ML estimates for real and hypothetical materials (not calculations):

## Ac₄H₁₄N₂Te₆Mo₂Zn in C2/c
ML-r2SCAN+rVV10 results
single-crystal elastic constant C11: 63 GPa

## HfGeC₆ in P6₃mc
ML-r2SCAN results
modulus of elasticity: 24.6 GPa

## Ba₂Pt₄CuSb₃ in P4̄m2
ML-r2SCAN results
cell volume per atom: 23.0 A^3/atom

## Ca₃Pt₂Al₉ in Immm
ML-r2SCAN results
optical absorption per unit volume of a small spherical particle in water between 700 and 1350 nm: 5.12 μm²/μm³

## Fm-3m Al(110) on R-3m MgAl2Se4(0001)
ML-r2SCAN+rVV10 results
shortest nearest-neighbor distance across the interface: 3.35 Å

## V₂NFe₃ in Cmmm
ML-r2SCAN results
spin polarization at the Fermi level: -20 %

## CrFeS in Ima2
ML-r2SCAN results
single-crystal elastic constant C11: 171 GPa

## Ba₃NiGe₂O₈ in P3̄m1
ML-r2SCAN shifted to the HSE06 gap results
α_direct at λ = 589 nm: 0.0 per μm

## Sr₂Ni₄InP₃ in P4̄m2
ML-r2SCAN results
interband part of Im ε(ω) at a photon energy of 1.5 eV: 14.4

## Al5V3Fe5Mo2O25 in Cm, interstitial O, in the growth that favours it most
ML-r2SCAN with HSE06 band edges results
remark: further charges may be stable
E_form at the VBM (q = +1): 1.94 eV

## KRbY₂Zn₂Te₆ in Cmce
ML-r2SCAN+SOC results
spin splitting of the valence band: 0.00 meV

## BiCdInBr₆ in P3̄1c
ML-r2SCAN+rVV10 shifted to the HSE06 gap results
α_direct at λ = 589 nm: 0.0 per μm

## NaAlB₄ in P6/mmm
ML-r2SCAN results
total solar absorptance of an opaque surface: 44.3 %

## Mn4Pd5Zn in P4/mmm
ML-r2SCAN results
CIELAB lightness: 81.6

## Fm3̄m lithium sulfide (111) on R3̄m Bi₂Te₂Se(0001)
ML-r2SCAN+rVV10 results
interfacial dipole: -0.23 eV

## SrNd2CuO5 in P4/mbm
ML-r2SCAN results
remark: 4f moments left out
largest atom-resolved magnetic moment: 0.56 μ_B

## HfBeNb₂ in F4̄3m
ML-r2SCAN results
interband part of Im ε(ω) at a photon energy of 3 eV: 17.5

## Zn₃Ni₂W₁₀O₃₅ in P1̄
ML-r2SCAN results
vibrational free energy at 1000 K: -208 meV/atom

## Sr₆Sb₃P in P2₁/c
ML-HSE06 results
estimated lowest direct bandgap: 1.41 eV

## Y₃Mg₂₃Sc₃As in Pn3̄m
ML-r2SCAN results
optical reflectivity R at 650 nm: 66.8 %

## V₅NbGa₄ in P4/mmm
ML-r2SCAN results
shear sound velocity: 3.05 km/s

## Mo₄TcAlB₂ in Amm2
ML-r2SCAN results
cell volume per atom: 12.7 A^3/atom

## La₃YMgInPt₃ in Immm
ML-r2SCAN results
longitudinal sound velocity: 3.46 km/s

## Ti₄PGa in Pmmn
ML-r2SCAN results
interband part of Im ε(ω) at a photon energy of 0.5 eV: 58